Machine-learning estimates, not calculations

## MnO(100) covered by CuTe(001)
surrogate r²SCAN+rVV10 results
remark: this method failed a lab check: work of separation
work of separation (WoS): 0.57 J/m^2

## zinc-blende BN(100) covered by Ti3AlC2(0001)
surrogate r²SCAN+rVV10 results
remark: this method failed a lab check: work of separation
work of separation (WoS): 5.07 J/m^2

## BaNiF6(10-10) covered by CaSO4(010)
surrogate r²SCAN+rVV10 results
work of separation (WoS): 0.59 J/m^2

## Ru(10-10) covered by Mo3Si(111)
surrogate r²SCAN+rVV10 results
work of separation (WoS): 5.14 J/m^2